Estimates, from a fitted model

For each compound: ML-estimated band gap energy [electronvolts]; ML-estimated formation energy [eV per atom]
Ag2IrO7 = 0.8 -0.24
Al2MgSe4 = 3.5 -1.2
AsGdTe2 = 0.58 -1.0
Pr3Si2IO8 = 4.8 -3.4
Cu1.06Zn0.686Mg0.294P0.96 = 1.1 -0.33
Ca0.54Mg0.46CO3 = 6.9 -2.4
PrHSe0.95Te0.05O5 = 4.5 -2.0
Rb1.88Cs0.12MnTe2 = 2.6 -1.0
La3TlGeSe7 = 1.9 -1.6
AlAg9Se6 = 0.9 -0.28
Tl2GaAlSe4 = 1.7 -0.73
Ti0.03O0.97 = 3.0 -0.17
BaSbPSe5 = 1.9 -0.76
RbPb0.2Sn0.8I3 = 1.3 -1.0
AgYSe3O8 = 3.8 -1.5
HfCoWO6 = 2.6 -2.6
Fe2CoSe2O = 1.1 -0.67
InFeS = 0.62 -0.40
La2Y2Cr2S9 = 1.3 -1.9
Rb2Nb15O32 = 0.55 -2.8
Rb3Al7Se6O30 = 5.2 -2.0
Cu3Sb6S10I = 1.3 -0.32
Li2In3PCl2O7 = 4.3 -2.1
HgGa4P4Se = 1.7 -0.47